At the ML-r²SCAN level, Ca₂CdWO₆ in P3̄m1 shows an electronic permittivity of 4.35.